Values estimated by a neural network for known or invented materials (not first-principles results).

ML-DFT-r2SCAN predicts that Li<sub>4</sub>Ca<sub>3</sub>AlPN<sub>6</sub> (space group Cm) has an energy of formation of -1.03 eV per atom.

ML-DFT-r2SCAN gives SrPtBTc (space group P4/nmm) a plasma frequency of 3.93 eV.

ML-DFT-r2SCAN predicts that a neutral Zr-site vacancy in SrZr(PO<sub>4</sub>)<sub>2</sub> (space group C2/c) (in the zirconium-rich limit) has a defect formation energy of 16.49 eV.

ML-r2SCAN+rVV10 gives a ScZrS<sub>2</sub>(10-11) slab (space group P6<sub>3</sub>/mmc) a work function of 3.45 eV.

ML-PBE0 gives LuZn<sub>2</sub>Zr<sub>2</sub>F<sub>15</sub> (space group P2/c) an energy of formation of -3.58 eV per atom.

ML-DFT-r2SCAN gives a neutral As-site vacancy in Co<sub>5</sub>B<sub>2</sub>As (space group I4/mcm) (in the arsenic-rich limit) a defect formation energy of 1.37 eV.

ML-DFT-r2SCAN predicts that an Y<sub>3</sub>Ir electrode on ZrO<sub>2</sub>, interfacial oxygen 4.5 nm⁻² (remark: a learned potential made the glass) has a unrelaxed work of separation of 4.20 J/m².

ML-DFT-r2SCAN gives Cu<sub>2</sub>V<sub>2</sub>Se<sub>3</sub> (space group P6<sub>3</sub>/mmc) an energy of formation of -0.54 eV per atom.

ML-r2SCAN+rVV10 with HSE06 band edges gives the orthorhombic Zr<sub>2</sub>Se(100)/orthorhombic BaZnF<sub>4</sub>(010) contact (remark: this method failed a lab check) an electron barrier of 0.77 eV.

ML-DFT-r2SCAN gives BaSr<sub>2</sub>(PO<sub>4</sub>)<sub>2</sub> (space group R3m) a bulk modulus of 82 GPa.

ML-r2SCAN+rVV10 gives Pm-3m AuZn(111) on Fm-3m PtIn2(111) (remark: this method failed a lab check) a work of separation of 2.02 J/m².

ML-r2SCAN on a learned potential's paths gives Zn migration by the vacancy mechanism in Mg3Zn4In (space group P2/m) (path: the easiest) a migration barrier of 0.43 eV.

ML-r2SCAN+rVV10 gives olivine-type BeAl<sub>2</sub>O<sub>4</sub>(100) with a V(110) overlayer (remark: this method failed a lab check) a work of separation of 2.24 J/m².

ML-DFT-r2SCAN predicts that Hf<sub>3</sub>Rh<sub>2</sub>Ni<sub>3</sub> (space group P-62m) has a resistivity at 300 K of 31.6 μΩ cm.

ML-r2SCAN with HSE06's shift gives amorphous niobium titanium hafnium zirconium oxide (Nb<sub>0.6</sub>Ti<sub>0.18</sub>Hf<sub>0.13</sub>Zr<sub>0.09</sub>O<sub>2.3</sub>) (remark: a learned potential made the glass; this method failed a lab check) an estimated Tauc gap of 4.18 eV.

ML-DFT-r2SCAN gives PdTaBO<sub>6</sub> (space group P-1) (T/K = 300) an isotopically pure lattice thermal conductivity of 16.6 W/(m K).

ML-DFT-r2SCAN gives Rb<sub>2</sub>BaCr<sub>2</sub>S<sub>8</sub> (space group R-3m) a mean electron mass of 2.25 electron masses.

ML-DFT-r2SCAN predicts that a LiAsSeO<sub>6</sub>(0001) slab (space group P-31c) has an ionization potential of 7.95 eV.

ML-DFT-r2SCAN predicts that PrNdBi6O12 (space group P212121) has an energy of formation of -1.86 eV per atom.

ML-r2SCAN+rVV10 with HSE06 band edges predicts that Fm-3m Ac(100) on R-3m RbLaO2(10-14) (remark: this method failed a lab check) has an electron barrier of 0.63 eV.

ML-DFT-r2SCAN gives a Cu<sub>4</sub>SnTe<sub>4</sub>(010) slab (space group P222<sub>1</sub>) a surface energy of 0.25 J/m².

ML-HSE06 with spin–orbit coupling predicts that In0.25Ga0.75P/Al0.8125Ga0.1875P on GaAs(110) (remark: this method failed a lab check) has a hole barrier from the first layer into the second of 0.39 eV.

ML-RPBE predicts that a ZnLa<sub>3</sub>In<sub>4</sub>(311) slab (space group Fmmm) has an adsorption energy of CO by RPBE of -1.10 eV.

ML-HSE06 on a learned potential's paths gives Pb diffusion via vacancies in lead metastannate (PbSnO<sub>3</sub>) (space group Pbam) (ion charge: 2, path: the easiest) a migration barrier of 2.47 eV.